formula & space group & method & remark & result \\
\hline
AgZn$_3$AlS$_5$ & #1 & ML-r2SCAN meta-GGA & - & isotopically pure average lattice thermal conductivity at room temperature (r2SCAN, BTE) 4 W m⁻¹ K⁻¹ \\
In0.6875Ga0.3125P/In0.625Al0.1875Ga0.1875As on InP(001) & - & ML-HSE06+SOC & this method failed a lab check & barrier height for holes going from In$_{0.6875}$Ga$_{0.3125}$P to In$_{0.625}$Al$_{0.1875}$Ga$_{0.1875}$As -0.2 eV \\